Approximate values from a learned model for possibly hypothetical materials.

CaPd2Cr3(10-11) (space group P6/mmm); ML-r2SCAN; surface energy 1.45 J/m2
Y7V6(01-18) (space group R-3m); ML-r2SCAN; surface energy 1.14 J/m2
Be8Cd7RhSn16P32 (space group P-4), (111) surface; ML-r2SCAN; surface energy 0.86 J/m2
Cs3Tl9Cr26Hg3Mo6(100) (space group P4mm); ML-r2SCAN; surface energy 0.48 J/m2